| crystal | symmetry | case | method | remark | result |
|---|---|---|---|---|---|
| ordered Ti2Si0.5Ge0.5Pd8 | No. 71 | - | ML-DFT (r2SCAN) | - | interband ε2 (0.5 eV) 40 |
| Zr6Zn5Cd2SnAu2 | No. 6 | - | ML-DFT (r2SCAN) | - | states at Fermi level with spin-orbit coupling 0.46 per eV per atom |
| Mn3SbBr | Cmce | - | ML-r²SCAN+rVV10 | - | predicted band gap with spin-orbit coupling 0.5 eV |
| AgMg(110) coating on MgSiN2(010) | - | - | ML-r²SCAN+rVV10 | this method failed a lab check | work of adhesion (at most twice the metal's surface energy) 1.4 J/m² |
| Cs9PaMo3O15 | No. 162 | - | ML-DFT (r2SCAN) | - | minimum lattice thermal conductivity 0.43 W/(m K) |
| BYMo2N6 | No. 7 | - | ML-DFT (r2SCAN) | - | predicted least direct gap 1.6 eV |
| BaCdSnAs3N | No. 4 | missing Sn atom, in the growth limit that most favours this defect | ML-r²SCAN+rVV10 with HSE06 band edges | further charges may be stable | formation energy with Fermi level at valence band top (charge +2) 2.0 eV |
| La4BiSb2P | No. 10 | - | ML-r²SCAN+rVV10 | - | permittivity at 633 nm (ε2) 9 |
| ScCrS3 | R-3 | at 300 K | ML-DFT (r2SCAN) | - | isochoric heat capacity 1.9 MJ/(m³ K) |
| Hf4ZrTi3 | Pmm2 | neutral Zr vacancy, Zr-rich | ML-DFT (r2SCAN) | - | unrelaxed formation energy 2.9 eV |
| CoCuAs6 | No. 12 | - | ML-DFT (r2SCAN) | - | cohesive energy with spin-orbit coupling 3.3 eV/atom |
| NiTaNbMo | No. 44 | - | ML-DFT (r2SCAN) | - | states at the Fermi level 0.8 per eV per atom |
| Tl2Ti3Se6 | C2/m | - | ML-DFT (r2SCAN) | - | bulk over shear modulus 1.8 |
| Th3Mn2Co4C6 | No. 139 | - | ML-DFT (r2SCAN) | - | unscreened plasma energy of free electrons 2.3 eV |
| Mn6Co7Ga16 | No. 225 | - | ML-DFT (r2SCAN) | - | elastic constant (C12) 93 GPa |
| BaTa2CdO7 | No. 115 | - | ML-DFT (r2SCAN) | - | hole polaron mass 6 m_e |